Estimates, from a fitted model

Columns: ML-estimated melting point [K]; ML-estimated formation enthalpy [eV/atom]; ML-estimated volume per atom [Å³ per atom]; ML-estimated shear modulus [GPa]
TeGe2: 826, -0.07, 25.6, 20.2
Cs2PtCBr10: 508, -0.79, 34.0, 4.65
Ba3Zn2Bi12As4: 794, -0.40, 31.5, 16.8
NiAu3: 1238, 0.04, 15.36, 36.7
ScRh12: 2045, -0.16, 14.21, 129
Zn4Nd4Sn: 1222, -0.53, 24.8, 30.9
Cs3HfZnBr9: 952, -1.82, 34.7, 7.5
Na5Tl2: 569, -0.11, 30.2, 6.4
Cs6Rb3Bi4Cl21: 873, -1.71, 34.5, 7.6
LuSbO4: 2040, -2.67, 12.15, 72
Sb2Pd3S2: 988, -0.47, 19.46, 19.9
Er12Cr [I4/mmm]: 1395, -0.04, 29.4, 25.0
Rb3PrBr6 [Fm-3m]: 996, -2.12, 40.9, 6.1
Cs4I17In3Pb2: 686, -0.98, 46.0, 5.2
Al0.8B0.2N: 2114, -1.50, 9.71, 136
Yb7Si2: 1124, -0.38, 30.8, 18.4
NCl3 [P63/m]: 188, 0.08, 25.0, 4.31
YbSi: 1672, -0.73, 21.4, 46.0
Zn0.9Fe0.1Se [F-43m]: 1497, -0.80, 22.7, 26.0
EuBr3 [R-3]: 875, -2.01, 31.4, 9.8
HgBi: 422, -0.03, 28.5, 10.3
I2O7: 465, -0.14, 14.39, 23.7
F2Te: 588, -1.66, 18.07, 14.3
MgIn2F8: 1225, -3.01, 12.88, 34.7
Ti3Mn2Cu4: 1278, -0.13, 13.72, 60
K2GdBr5: 871, -2.12, 33.4, 7.8
TiZn2Sn: 1279, -0.29, 16.97, 53
Hf5Si3 [P63/mcm]: 2777, -0.85, 18.28, 93
ordered Al0.5In0.5Sb: 953, -0.21, 31.2, 26.2
TaAu: 2074, -0.13, 17.28, 76
Dy3TiCr2B3O17: 1505, -2.89, 11.56, 49.3
Fe2GeIr: 1570, -0.21, 12.85, 66